Machine-learning estimates, not calculations

[estimated r²SCAN+rVV10] V3Sb(110) grown on Hf2Si(211): work of separation = 4.3 J/m²
[estimated r²SCAN+rVV10] TiC(100) grown on CaTi2O4(021): work of separation = 2.9 J/m²
[estimated r²SCAN+rVV10] Sb(0001) grown on Al(100): work of separation = 0.7 J/m²
[estimated r²SCAN+rVV10] V(100) grown on TbN(100) (remark: this method failed a lab check: work of separation): work of separation = 2.9 J/m²
[estimated r²SCAN+rVV10] I4/mmm TiGa3(101) on Fm-3m Rb2TeCl6(111) (remark: this method failed a lab check: work of separation): work of separation = 1.1 J/m²
[estimated r²SCAN+rVV10] TaAs(103) grown on PdCoO2(01-12): work of separation = 1.5 J/m²
[estimated r²SCAN+rVV10] Fm-3m Pd(100) on P42/nmc ZrO2(001) (remark: this method failed a lab check: work of separation): work of separation = 1.3 J/m²
[estimated r²SCAN+rVV10] P63/mmc Er(0001) on Cmcm ZrSi2(001): work of separation = 3 J/m²
[estimated r²SCAN+rVV10] TaSi2(0001) grown on Au(100): work of separation = 3 J/m²
[estimated r²SCAN+rVV10] Pt3Te4(0001) grown on CuBr(111)A (remark: this method failed a lab check: work of separation): work of separation = 0.6 J/m²
[estimated r²SCAN+rVV10] Pm-3m HoTl(100) on P42/mnm IrO2(100): work of separation = 5.6 J/m²
[estimated r²SCAN+rVV10] TiRu(110) grown on Mo2N(001): work of separation = 4.2 J/m²
[estimated r²SCAN+rVV10] Al(100) grown on CuAlS2(110) (remark: this method failed a lab check: work of separation): work of separation = 0.7 J/m²
[estimated r²SCAN+rVV10] ZrAl3(101) grown on CuAu3(100): work of separation = 3.4 J/m²
[estimated r²SCAN+rVV10] Y(0001)/TiN(110) (remark: this method has passed no lab check, and failed one on pairs that react): work of separation = 3.7 J/m²
[estimated r²SCAN+rVV10] I-42d ZnSnSb2(110) on R-3m RbHoSe2(10-14): work of separation = 0.4 J/m²
[estimated r²SCAN+rVV10] Fm-3m ThSe(100) on Pnnm PtGe2(110): work of separation = 1.9 J/m²
[estimated r²SCAN+rVV10] YGe3(010) grown on GaAs(100) (remark: this method failed a lab check: work of separation): work of separation = 2.3 J/m²
[estimated r²SCAN+rVV10] CuAu3(110) grown on WC(10-10): work of separation = 2.9 J/m²
[estimated r²SCAN+rVV10] I4/mmm Y2BiO2(001) on Fm-3m SnF3(100) (remark: this method failed a lab check: work of separation): work of separation = 3.4 J/m²
[estimated r²SCAN+rVV10] I-4 ZnAl2Te4(100) on Pnma YCuS2(100): work of separation = 0.2 J/m²
[estimated r²SCAN+rVV10] ZrH2(112) grown on ScS(100): work of separation = 1.2 J/m²
[estimated r²SCAN+rVV10] Fm-3m Au(111) on F-43m CuCl(111)A (remark: this method failed a lab check: work of separation): work of separation = 0.6 J/m²
[estimated r²SCAN+rVV10] cubic CuI(110) grown on tetragonal BaTiO3(210): work of separation = 0.6 J/m²
[estimated r²SCAN+rVV10] F-43m CdSe(100) on P4/nmm BaHCl(001): work of separation = 0.5 J/m²
[estimated r²SCAN+rVV10] I41/amd Sn(110) on P63mc ZnO(10-10) (remark: this method failed a lab check: work of separation): work of separation = 1 J/m²
[estimated r²SCAN+rVV10] Pnma CoB(001) on P4/nmm InBi(001): work of separation = 1.3 J/m²
[estimated r²SCAN+rVV10] Cu3NbSe4(110) grown on Ga7Te10(01-12): work of separation = 0.6 J/m²
[estimated r²SCAN+rVV10] P6/mmm YSi2(10-10) on P4/mmm Sr2Nb5O9(001): work of separation = 1.4 J/m²
[estimated r²SCAN+rVV10] TiSi2(021) (Cmcm) grown on GeSb2Te4(0001) (remark: this method failed a lab check: work of separation): work of separation = 0.5 J/m²
[estimated r²SCAN+rVV10] Pt(100) grown on Tb2O2Te(101) (remark: this method failed a lab check: work of separation): work of separation = 2.1 J/m²
[estimated r²SCAN+rVV10] ZnAs(010) grown on KLaO2(10-14): work of separation = 0.8 J/m²